Task: estimate the ML-r2SCAN+rVV10 result for Zn<sub>0.58</sub>In<sub>0.22</sub>Ge<sub>0.2</sub>O<sub>x</sub> glass (remark: a learned potential made the glass).
Answer: gravimetric density 5.65 g/cc

Task: estimate the ML-r2SCAN+rVV10 result for tellurium titanium oxide glass (Ti/(Te+Ti) = 0.12) (remark: a learned potential made the glass).
Answer: gravimetric density 5.42 g/cc

Q: What does ML-r2SCAN+rVV10 give for Si<sub>0.5</sub>B<sub>0.31</sub>P<sub>0.19</sub>O<sub>x</sub> glass (remark: a learned potential made the glass)?
A: The gravimetric density is 2.18 g/cc.

Task: estimate the ML-r²SCAN result for amorphous Zr59Si25P16 (remark: a learned potential made the glass).
Answer: gravimetric density 5.69 g/cc